| crystal | symmetry | case | theory | remark | result |
|---|---|---|---|---|---|
| Ca2Ir4Ga3Sb | P-4m2 | - | ML-DFT-r2SCAN | - | plasma frequency 3.71 eV |
| Os(0001)/WO2(100) interface | - | - | ML-r²SCAN+rVV10 | this method failed a lab check | work of separation 2.35 J/m² |
| LiAgAl2S4 | I-4, No. 82 | Ag_Al center | ML-DD-RSH-CAM | further charges may be stable | transition level above valence band (+1/0) 0.69 eV |
| NiF2(110) (P4_2/mnm)/W(100) (Im-3m) interface, fit 4 | - | - | ML-r²SCAN+rVV10 | this method failed a lab check | work of separation 2.15 J/m² |
| CaLaTaO4F2 | Pc, No. 7 | - | ML-DFT-r2SCAN | - | shear modulus 55 GPa |
| amorphous Ho2O3/Ga2AsP | - | - | ML-r²SCAN with hybrid band edges | a learned potential made the glass; this method failed a lab check; 4f levels left out | electron barrier 1.26 eV |
| In0.1875Al0.8125Sb/In0.0625Ga0.9375As0.3125Sb0.6875 on GaSb(001) | - | - | ML-HSE06 with spin–orbit coupling | this method failed a lab check | hole barrier from the first layer into the second -0.23 eV |
| F-43m ZnS(110) on Fm-3m MgO(100), fit 2 | - | - | ML-r²SCAN+rVV10 with HSE06 band edges | - | valence offset (film less substrate) -0.12 eV |
| Cu2HgSiTe4(001) (I-42m)/SnO2(100) (P4_2/mnm) interface, fit 4 | - | - | ML-r²SCAN+rVV10 | this method failed a lab check | work of separation 0.49 J/m² |
| HfSn2O4 | P2_1/c, No. 14 | - | ML-r²SCAN+rVV10 | - | formation energy -2.43 eV per atom |
| MgC2O2N2 | R3c, No. 161 | - | ML-r²SCANh | without LO-TO splitting | highest zone-center phonon 1771 cm⁻¹ |
| ordered Zn2Ge0.125Si0.875O4 | I-4, No. 82 | - | ML-r²SCAN0 | without LO-TO splitting | highest zone-center phonon 1002 cm⁻¹ |
| SrCuSi3(100) surface | I4mm, No. 107 | - | ML-DFT-r2SCAN | - | work function 3.63 eV |
| SrDy2S4 | Pnma, No. 62 | - | ML-DFT-HSE06 | - | electronic permittivity 5.31 |
| Al0.1875Ga0.8125As0.75P0.25/In0.75Al0.25As0.8125P0.1875 heterostructure, strained to GaAs (001) | - | - | ML-HSE06 with spin–orbit coupling | this method failed a lab check | hole barrier from the first layer into the second -0.20 eV |
| amorphous C64Lu21Ti15 oxide | - | - | ML-r²SCAN with HSE06's shift | a learned potential made the glass; this method failed a lab check | predicted Tauc gap 4.27 eV |
| SnS2 | P6_3mc, No. 186 | N_S center | ML-DFT-HSE06 | further charges may be stable | transition level above valence band (0/-1) 1.39 eV |
| CaIr2O4(210) surface | Fd-3m, No. 227 | from the bulk band edges | ML-DFT-HSE06 | - | ionization energy 4.89 eV |
| KBa4As3O12 | Im-3m, No. 229 | - | ML-DFT-r2SCAN | - | predicted band gap 2.81 eV |
| LiMnCuAl | F-43m, No. 216 | - | ML-DFT-r2SCAN | - | plasma frequency 6.45 eV |
| diamond(110)–Pt3In interface | - | - | ML-DFT-r2SCAN | - | interface energy 4.38 J/m² |
| Sc6MoS5 | Immm | - | ML-DFT-r2SCAN | - | plasma frequency 2.78 eV |
| LiMnCoF6 | P321, No. 150 | Li_i migration, ion charge: 1, path: the easiest | ML-r²SCAN+U on a learned potential's paths | - | migration barrier 0.25 eV |
| CuZn(110)/BaO(001) interface | - | - | ML-r²SCAN+rVV10 with HSE06 band edges | - | electron barrier 1.61 eV |
| K2MgV2O7 | C2/c | (010) surface | ML-r²SCAN+U | - | ionization energy 5.52 eV |
| Sr3GeSi2O9 | C2/c, No. 15 | - | ML-DFT-HSE06 | - | electronic permittivity 2.76 |
| Ag8TiS6 | Pna21 | - | ML-r²SCAN+rVV10 | - | predicted band gap 1.04 eV |
| Ti3P | R-3m | - | ML-DFT-r2SCAN | - | formation energy -0.80 eV per atom |
| YHf2B4(100) surface | Immm, No. 71 | - | ML-DFT-r2SCAN | - | work function 3.49 eV |
| ScPtSb | F-43m | - | ML-DFT-HSE06 | - | electronic permittivity 14.6 |
| Zr9Sn3N8O12(010) surface | Pbam, No. 55 | - | ML-DFT-r2SCAN | - | ionization energy 6.12 eV |
| Ca6NiGeAu2 | R3, No. 146 | - | ML-DFT-r2SCAN | - | formation energy -0.50 eV per atom |